# A fitted model's guesses for real and hypothetical materials

## NaLiEr2S4 (P3c1, no. 158), temperature: 300 K
ML-r2SCAN results
κL (isotopically pure): 3.05 W/(m·K)

## LaYS3 (Pnma, no. 62), temperature: 300 K
ML-r2SCAN results
κL (isotopically pure): 1.89 W/(m·K)

## Ba4InTaO8 (Cmmm, no. 65), temperature: 300 K
ML-r2SCAN results
κL (isotopically pure): 3.4 W/(m·K)

## Ca3SiO5 (P63mc), at 300 K
ML-r2SCAN results
κL (isotopically pure): 3.6 W/(m·K)

## MnSiO4 (P21/c, no. 14), temperature: 300 K
ML-r2SCAN+U results
κL (isotopically pure): 29.0 W/(m·K)

## HoSCl (Pmmn, no. 59)
ML-r2SCAN+rVV10 results
r2SCAN-BTE orientationally averaged lattice thermal conductivity at room temperature in the isotopically pure limit: 5.1 W/(m·K)

## Ag4BeAlSi4O12Cl (I-4), at 300 K
ML-r2SCAN results
κL (isotopically pure): 1.39 W/(m·K)

## TaSb3O8 (Pc, no. 7), temperature: 300 K
ML-r2SCAN results
κL (isotopically pure): 3.06 W/(m·K)

## Sc2OTe2 (R-3m), temperature: 300
ML-r2SCAN+rVV10 results
r2SCAN-BTE orientationally averaged lattice thermal conductivity at room temperature in the isotopically pure limit: 6.0 W/(m·K)

## TlCuUS3 (Cmcm), at 300 K
ML-r2SCAN results
κL (isotopically pure): 1.25 W/(m·K)

## SrGe2O5 (P43, no. 78), temperature: 300 K
ML-r2SCAN+U results
κL (isotopically pure): 3.19 W/(m·K)

## MnFe4In5O15 (Cmcm, no. 63), temperature: 300 K
ML-r2SCAN+rVV10 results
κL (isotopically pure): 6.9 W/(m·K)